These calculated values have been blurred a little, so none is exact

BAs (space group F-43m), interstitial K diffusion, zinc-blende, charge +1; approximate r2SCAN; migration enthalpy (in all three dimensions) 1.14 eV
AlN, interstitial Zr atoms with charge +4, wurtzite; approximate r2SCAN (remark: In r2SCAN a form with the displaced host atom further from the guest, or the host further rearranged, lies up to 0.6 eV below the lowest compact form); migration barrier (within the (0 0 1) plane) 1.81 eV
β-Ga2O3, complex of Al substituting for Ga and a Zn_Ga substitution; approximate HSE06; binding energy associated with Al_Ga(0) + Zn_Ga(-1) → Al_Ga–Zn_Ga(-1) 0.03 eV
bcc Nb, diffusing C interstitials; approximate r2SCAN; migration barrier (in all three dimensions) 1.34 eV
monoclinic ZrO2 (space group P21/c), Y on the Zr sublattice and the Nb-on-Zr substitution side by side; approximate HSE06; position of the +1/0 level above the VBM 0.72 eV
β-Si3N4, single P atom replacing Si with interstitial O as its nearest neighbour; approximate HSE06; (0/-1) level measured from the valence band maximum 1.37 eV
InGaZnO4 (space group P2/m), V_Ga-H_i complex, an ordered alloy; approximate HSE06 (remark: the host may rearrange around v_Ga–H_i(+1)); thermodynamic +1/-2 level above the valence band 1.14 eV
Y2O3, +1 state of K interstitial, bixbyite; approximate r2SCAN; long-range migration barrier (in all three dimensions) 1.78 eV